Surrogate-model predictions

Calculations on Mn_i diffusion in 4H-SiC (2+ charge state) with ML-predicted r²SCAN yield a migration barrier of 2.88 eV.
Calculations on C_i diffusion in polar orthorhombic HfO2 (neutral charge state) with estimated HSE06 yield a migration barrier of 1.42 eV.